Estimated by a model fitted to DFT

## alpha-Al2O3, complex of Cl on the O sublattice and one Sr atom in place of a host Al atom at nearest-neighbour separation
estimated HSE06 results
binding energy (positive if they attract) (Cl_O(+1) + Sr_Al(0) → Cl_O–Sr_Al(+1)): 0.92 eV